Learned estimates of DFT results for real and hypothetical materials (not first-principles results)

When Ag4ZrTe4 (I-42m) is calculated with ML-r2SCAN+SOC, the hole-band spin splitting is 40.7 meV.

When monoclinic Cs4Si(Ga2S6)2 (C2/c, No. 15) is calculated with ML-r2SCAN+SOC, the hole-band spin splitting is 0.0 meV.

When trigonal GdCoTeO6 (P-31c, No. 163) is calculated with ML-r2SCAN+SOC, the hole-band spin splitting is 0.0 meV.

We ran ML-r2SCAN+SOC on triclinic C19H13ClN2 (P-1, No. 2) and found that its hole-band spin splitting is 0.0 meV.

When Cs2AsOF5 (I4mm) is calculated with ML-r2SCAN+SOC, the hole-band spin splitting is 0.0 meV.

When triclinic ScPTe2S2 (P-1, No. 2) is calculated with ML-r2SCAN+SOC, the hole-band spin splitting is 0.0 meV.

We ran ML-r2SCAN+SOC on trigonal P2TeO6F2 (P-3, No. 147) and found that its hole-band spin splitting is 0.0 meV.

When monoclinic SbH8C14NF6 (C2/m, No. 12) is calculated with ML-r2SCAN+SOC, the hole-band spin splitting is 0.0 meV.